{"formula": "In0.5625Ga0.4375As0.5625P0.4375/Hg0.5625Zn0.125Mg0.3125S0.875Se0.125 on GaAs(001)", "xc": "ML-HSE06+SOC", "remark": "this method failed a lab check", "electron barrier from the first layer into the second [eV]": -0.57}
{"formula": "AlAs0.5625P0.4375/Al0.25Ga0.75P on GaAs(001)", "xc": "ML-HSE06+SOC", "remark": "this method failed a lab check", "electron barrier from the first layer into the second [eV]": 0.07}
{"formula": "GaSb0.375P0.625/Ge0.5Si0.5 on a (001) Si0.75Ge0.25 substrate", "xc": "ML-HSE06+SOC", "remark": "this method failed a lab check", "electron barrier from the first layer into the second [eV]": -0.24}
{"formula": "InSb0.75As0.25/GaSb0.4375As0.5625 on a (001) GaAs substrate", "xc": "ML-HSE06+SOC", "remark": "this method failed a lab check", "electron barrier from the first layer into the second [eV]": 0.61}
{"formula": "Ga0.875In0.125As/AlAs on a (110) InP substrate", "xc": "ML-HSE06+SOC", "remark": "this method failed a lab check", "electron barrier from the first layer into the second [eV]": 0.74}
{"formula": "Ge0.75Si0.25/Al0.625Ga0.375As0.4375P0.5625 on a (001) Si0.25Ge0.75 substrate", "xc": "ML-HSE06+SOC", "remark": "this method failed a lab check", "electron barrier from the first layer into the second [eV]": -0.12}
{"formula": "Mg0.75Zn0.25Se/Ga0.6875Al0.3125As on a (110) InP0.9375Sb0.0625 substrate", "xc": "ML-HSE06+SOC", "remark": "this method failed a lab check", "electron barrier from the first layer into the second [eV]": -0.49}
{"formula": "GaSb/Cd0.625Mg0.375S0.6875Se0.25Te0.0625 on a (001) InP substrate", "xc": "ML-HSE06+SOC", "remark": "this method failed a lab check", "electron barrier from the first layer into the second [eV]": -0.51}
{"formula": "Al0.1875Ga0.8125As/AlAs0.75P0.25 on GaAs(001)", "xc": "ML-HSE06+SOC", "remark": "this method failed a lab check", "electron barrier from the first layer into the second [eV]": -0.16}
{"formula": "In0.1875Ga0.8125As0.5P0.5/GaP0.125As0.875 on a (001) In0.5Ga0.5P substrate", "xc": "ML-HSE06+SOC", "remark": "this method failed a lab check", "electron barrier from the first layer into the second [eV]": -0.03}
{"formula": "In0.625Al0.375As0.9375Sb0.0625/In0.25Al0.75Sb on AlP(001)", "xc": "ML-HSE06+SOC", "remark": "this method failed a lab check", "electron barrier from the first layer into the second [eV]": -0.08}
{"formula": "Ga0.6875In0.3125As/Al0.5625In0.4375As on a (001) In0.375Al0.625As substrate", "xc": "ML-HSE06+SOC", "remark": "this method failed a lab check", "electron barrier from the first layer into the second [eV]": 0.56}
{"formula": "MgS0.375Te0.625/AlAs on InP(001)", "xc": "ML-HSE06+SOC", "remark": "this method failed a lab check", "electron barrier from the first layer into the second [eV]": -0.47}
{"formula": "Hg0.5Cd0.5Te/Al0.75Ga0.25As0.5Sb0.5 on GaSb(001)", "xc": "ML-HSE06+SOC", "remark": "this method failed a lab check", "electron barrier from the first layer into the second [eV]": 0.71}
{"formula": "Al0.0625Ga0.9375As0.5625Sb0.4375/GaSb0.125As0.875 on a (001) GaAs substrate", "xc": "ML-HSE06+SOC", "remark": "this method failed a lab check", "electron barrier from the first layer into the second [eV]": -0.24}
{"formula": "Al0.125Ga0.875As0.75P0.25/Al0.1875Ga0.8125As0.75Sb0.25 on a (001) In0.375Ga0.625As substrate", "xc": "ML-HSE06+SOC", "remark": "this method failed a lab check", "electron barrier from the first layer into the second [eV]": 0.01}
{"formula": "AlP0.1875As0.8125/In0.5625Ga0.4375As0.3125P0.6875 on a (001) GaAs substrate", "xc": "ML-HSE06+SOC", "remark": "this method failed a lab check", "electron barrier from the first layer into the second [eV]": -0.10}
{"formula": "Cd0.6875Zn0.3125Se/Ga0.375In0.625As on a (110) InP substrate", "xc": "ML-HSE06+SOC", "remark": "this method failed a lab check", "electron barrier from the first layer into the second [eV]": -0.18}
{"formula": "GaSb/In0.25Al0.75As0.5Sb0.5 on a (001) In0.8125Al0.1875As substrate", "xc": "ML-HSE06+SOC", "remark": "this method failed a lab check", "electron barrier from the first layer into the second [eV]": 0.17}
{"formula": "In0.9375Al0.0625As0.875Sb0.125/In0.375Al0.4375Ga0.1875As0.4375Sb0.5625 on a (001) GaSb substrate", "xc": "ML-HSE06+SOC", "remark": "this method failed a lab check", "electron barrier from the first layer into the second [eV]": 0.77}
{"formula": "GaSb/AlAs0.8125P0.125Sb0.0625 on GaSb(001)", "xc": "ML-HSE06+SOC", "remark": "this method failed a lab check", "electron barrier from the first layer into the second [eV]": -0.24}
{"formula": "Mg0.625Hg0.375Se/Ga0.625Al0.375Sb on a (001) AlAs0.375Sb0.625 substrate", "xc": "ML-HSE06+SOC", "remark": "this method failed a lab check", "electron barrier from the first layer into the second [eV]": 0.92}
{"formula": "In0.1875Al0.25Ga0.5625As0.375P0.625/In0.6875Ga0.3125P on GaAs(001)", "xc": "ML-HSE06+SOC", "remark": "this method failed a lab check", "electron barrier from the first layer into the second [eV]": -0.32}
{"formula": "InP0.5As0.5/Ga0.875Al0.125Sb on a (110) GaAs substrate", "xc": "ML-HSE06+SOC", "remark": "this method failed a lab check", "electron barrier from the first layer into the second [eV]": 0.36}